ZnSe(110) (F-43m) with a BaF2(110) (Fm-3m) overlayer
functional: ML-r²SCAN+rVV10
remark: this method failed a lab check
work of separation (WoS): 0.6 J m-2